# Predictions of a model fitted to DFT for known or invented materials (not first-principles results)

ML-r2SCAN+U+rVV10 run on cesium tantalum oxide (CsTaO₃) (P2₁/c, monoclinic), (110)-oriented surface finished: VBM depth below vacuum = 4.7 eV
ML-r2SCAN+rVV10 run on CsH₂PO₂ (101) surface (Pnma, orthorhombic) finished: VBM depth below vacuum = 5.8 eV
ML-DFT (r2SCAN) run on PbV4O11 (Cmcm), (041) surface finished: VBM depth below vacuum = 7.9 eV
ML-r2SCAN+rVV10 run on Mg₅O₃Se₂ (110) surface (P-42m, tetragonal) finished: VBM depth below vacuum = 5.3 eV
ML-DFT (r2SCAN) run on MgCsBr₂Cl (211) surface (P4/mmm, tetragonal) finished: VBM depth below vacuum = 6.9 eV
ML-DFT (r2SCAN) run on barium indium selenide (BaIn₂Se₄) (Cccm, orthorhombic), (011)-oriented surface finished: VBM depth below vacuum = 6.2 eV
ML-DFT (r2SCAN) run on BaCdB2O5 (C2/c), (110) surface finished: VBM depth below vacuum = 5.6 eV
ML-r2SCAN+rVV10 run on thallium tin telluride (Tl₂Sn₂Te₃) (R-3m, rhombohedral), (0001)-oriented surface finished: VBM depth below vacuum = 3.7 eV
ML-DFT (r2SCAN) run on Al₂SSe₂ (110) surface (I4₁md, tetragonal) finished: VBM depth below vacuum = 6.1 eV
ML-DFT (r2SCAN) run on TaBaLaSrO₆ (-112) surface (P-1, triclinic) finished: VBM depth below vacuum = 5.3 eV
ML-DFT (r2SCAN) run on strontium gadolinium cadmium oxide (SrGd₂CdO₅) (Pnma, orthorhombic), (011)-oriented surface finished: VBM depth below vacuum = 4.6 eV
ML-DFT (r2SCAN) run on W₇SnCa₂₃PoO₄₈ (100) surface (P-1, triclinic) finished: VBM depth below vacuum = 4.5 eV
ML-DFT (r2SCAN) run on bismuth indium sulfide (Bi₃InS₆) (R-3m, rhombohedral), (01-12)-oriented surface finished: VBM depth below vacuum = 5.7 eV
ML-r2SCAN+D4 run on palladium bromide (PdBr₂) (P6₃/mmc, hexagonal), (0001)-oriented surface finished: VBM depth below vacuum = 6.2 eV
ML-r2SCAN+rVV10 run on CdAg₂GeSe₄ (010) surface (Pc, monoclinic) finished: VBM depth below vacuum = 5.8 eV
ML-r2SCAN+rVV10 run on sodium chromium hafnium sulfide (Na₂Cr₂HfS₆) (C2/m, monoclinic), (31-2)-oriented surface finished: VBM depth below vacuum = 5.4 eV
ML-DFT (r2SCAN) run on Rb2MnU3O12 (R-3m), (01-12) surface finished: VBM depth below vacuum = 5.5 eV
ML-DFT (r2SCAN) run on cerium gallium tin oxide (Ce₂Ga₂SnO₈) (P-1, triclinic), (-113)-oriented surface finished: VBM depth below vacuum = 4.8 eV
ML-r2SCAN+rVV10 run on Fe₂AgSbTe₄ (110) surface (I-42m, tetragonal) finished: VBM depth below vacuum = 5.0 eV
ML-r2SCAN+U run on zinc chromium fluoride (ZnCrF₅) (C2/c, monoclinic), (110)-oriented surface finished: VBM depth below vacuum = 8.0 eV
ML-r2SCAN+rVV10 run on SrLaCuTe2Se (Cmcm), (110) surface finished: VBM depth below vacuum = 5.0 eV
ML-r2SCAN+rVV10 run on Pb₂SbBr₂F₅ (10-10) surface (P6₃/mmc, hexagonal) finished: VBM depth below vacuum = 6.6 eV
ML-DFT (r2SCAN) run on lanthanum cadmium oxide (La₂CdO₄) (Fd-3m, cubic), (111)-oriented surface finished: VBM depth below vacuum = 4.0 eV
ML-DFT (r2SCAN) run on Ca3WO6 (R-3), (10-11) surface finished: VBM depth below vacuum = 4.6 eV
ML-r2SCAN+rVV10 run on barium bismuth sulfide (Ba₄Bi₂S₇) (R-3m, rhombohedral), (01-18)-oriented surface finished: VBM depth below vacuum = 4.4 eV
ML-DFT (r2SCAN) run on GdTa2CuO6 (P63), (0001) surface finished: VBM depth below vacuum = 4.4 eV
ML-DFT (r2SCAN) run on NH₄In₄IBr₄ (101) surface (P-4, tetragonal) finished: VBM depth below vacuum = 5.7 eV
ML-r2SCAN+rVV10 run on AlGaMnTe₃Se (130) surface (P1, triclinic) finished: VBM depth below vacuum = 5.6 eV
ML-DFT (r2SCAN) run on Y2GaSbO7 (Pmn21), (010) surface finished: VBM depth below vacuum = 6.8 eV
ML-r2SCAN+rVV10 run on In3AlGeSiAs4 (Cm), (010) surface finished: VBM depth below vacuum = 5.1 eV
ML-r2SCAN+U+rVV10 run on Tl2Zr2O5 (C2/c), (010) surface finished: VBM depth below vacuum = 5.3 eV
ML-DFT (r2SCAN) run on GdTeI (Pmmn), (001) surface finished: VBM depth below vacuum = 6.1 eV